{"formula": "Mg3Cd3Hg2Se8", "sg": "Cmcm", "xc": "ML-r2SCAN+rVV10", "remark": "without LO-TO splitting", "maximum zone-center phonon frequency (no LO-TO splitting) [cm-1]": 307}